Estimated by a model fitted to DFT

At the ML-predicted r²SCAN+rVV10 level, TaB2 (10-11) covered by ScGe2 (010) shows an ideal work of separation of 2.24 J/m2.

According to ML-predicted r²SCAN+rVV10, IrAs3 (110) covered by Au (110) (remark: this method failed a lab check: work of separation) has an ideal work of separation of 2.04 J/m2.

At the ML-predicted r²SCAN+rVV10 level, Nb2AlC (0001) covered by PrH2 (111) shows an ideal work of separation of 2.58 J/m2.

At the ML-predicted r²SCAN+rVV10 level, Y2O3 (110) covered by Nb3Te (110) (remark: this method failed a lab check: work of separation) shows an ideal work of separation of 2.05 J/m2.

According to ML-predicted r²SCAN+rVV10, ThO2 (110) covered by Sc2Te3 (001) has an ideal work of separation of 0.95 J/m2.

According to ML-predicted r²SCAN+rVV10, CaF2 (110) covered by Ir2Si (001) (remark: this method failed a lab check: work of separation) has an ideal work of separation of 0.91 J/m2.

At the ML-predicted r²SCAN+rVV10 level, Rb2Se3 (110) covered by FeRh (110) (remark: this method failed a lab check: work of separation) shows an ideal work of separation of 1.46 J/m2.

At the ML-predicted r²SCAN+rVV10 level, Cr3C2 (001) covered by Pd7Se4 (010) shows an ideal work of separation of 3.28 J/m2.

At the ML-predicted r²SCAN+rVV10 level, ZrB12 (111) covered by MgB2 (0001) shows an ideal work of separation of 5.39 J/m2.

At the ML-predicted r²SCAN+rVV10 level, TaNi3 (001) covered by SmRh (110) shows an ideal work of separation of 3.43 J/m2.

According to ML-predicted r²SCAN+rVV10, CdZnTe2 (112) [zincblende (110)] covered by Fe3Al2Si4 (010) (remark: this method failed a lab check: work of separation) has an ideal work of separation of 1.33 J/m2.

According to ML-predicted r²SCAN+rVV10, the Sc (0001)–ScN (001) (rock salt type) interface (remark: this method failed its lab check) has an ideal work of separation of 1.96 J/m2.

According to ML-predicted r²SCAN+rVV10, Au(001) on Ti-ended Ti3SiC2(0001) (312 MAX structure) (remark: this method has passed no lab check, and failed one on pairs that react) has an ideal work of separation of 4.57 J/m2.

According to ML-predicted r²SCAN+rVV10, CaO (100) covered by CuSe2 (001) (remark: this method failed a lab check: work of separation) has an ideal work of separation of 0.53 J/m2.

At the ML-predicted r²SCAN+rVV10 level, TaIr3 (111) covered by La10Si8O3 (10-10) shows an ideal work of separation of 3.34 J/m2.

At the ML-predicted r²SCAN+rVV10 level, YSe (100) covered by WSi2 (101) shows an ideal work of separation of 2.12 J/m2.

According to ML-predicted r²SCAN+rVV10, BaHCl (001) covered by TiGa3 (001) (remark: this method failed a lab check: work of separation) has an ideal work of separation of 0.52 J/m2.

According to ML-predicted r²SCAN+rVV10, LiNbO3 (11-20) covered by TaMoN (001) (remark: this method failed a lab check: work of separation) has an ideal work of separation of 1.89 J/m2.

At the ML-predicted r²SCAN+rVV10 level, Pbcn W2C(010) on Pm-3m Sr3BiN(110) (remark: this method failed a lab check: work of separation) shows an ideal work of separation of 2.05 J/m2.

At the ML-predicted r²SCAN+rVV10 level, Hf (10-10) covered by NdPt2 (110) shows an ideal work of separation of 4.12 J/m2.

At the ML-predicted r²SCAN+rVV10 level, Ni (100) covered by MnAs (10-11) shows an ideal work of separation of 3.24 J/m2.

According to ML-predicted r²SCAN+rVV10, PdSi (011) covered by NbB (111) has an ideal work of separation of 3.55 J/m2.

According to ML-predicted r²SCAN+rVV10, P-6m2 WN(0001) on R-3c AlF3(0001) (remark: this method failed a lab check: work of separation) has an ideal work of separation of 1.19 J/m2.

At the ML-predicted r²SCAN+rVV10 level, the Li (110)–CoSi2 (111) (fluorite type) interface (remark: this method has passed no lab check, and failed one on pairs that react) shows an ideal work of separation of 2.48 J/m2.

According to ML-predicted r²SCAN+rVV10, ThIr5 (0001) covered by Mo2GaC (0001) has an ideal work of separation of 6.24 J/m2.

According to ML-predicted r²SCAN+rVV10, AlInAs2 (100) [zincblende (110)] covered by V2C (110) (remark: this method failed a lab check: work of separation) has an ideal work of separation of 3.3 J/m2.

At the ML-predicted r²SCAN+rVV10 level, NbP (001) covered by HfIr3 (110) shows an ideal work of separation of 5.24 J/m2.

According to ML-predicted r²SCAN+rVV10, CdSnAs2 (110) covered by Re (0001) (remark: this method failed a lab check: work of separation) has an ideal work of separation of 2.56 J/m2.

At the ML-predicted r²SCAN+rVV10 level, HfO2 (001) [Pbca] covered by Nb2Se3 (10-1) (remark: this method failed a lab check: work of separation) shows an ideal work of separation of 0.45 J/m2.

According to ML-predicted r²SCAN+rVV10, Al5C3N (0001) covered by Sm (0001) (remark: this method failed a lab check: work of separation) has an ideal work of separation of 1.66 J/m2.

According to ML-predicted r²SCAN+rVV10, K2Se (111) covered by hexagonal MoTe2 (0001) has an ideal work of separation of 0.24 J/m2.

At the ML-predicted r²SCAN+rVV10 level, PbI2 (0001) [4H polytype] covered by InP (110) shows an ideal work of separation of 0.19 J/m2.